Formula & Space group & Theory & Electron mass (in the ab plane) [m_e] \\
\hline
rhombohedral Pr4O4(AsO4)I & R3 & ML-DFT (r2SCAN) & 0.7 \\
tetragonal LaYTiO5 & P4/mmm & ML-DFT (r2SCAN) & 0.8 \\
rhombohedral Li2PbMnCl6 & R3 & ML-r2SCAN+rVV10 & 2.1 \\
Ni2CaMnO4 & I-42m & ML-r2SCAN+U & 0.8 \\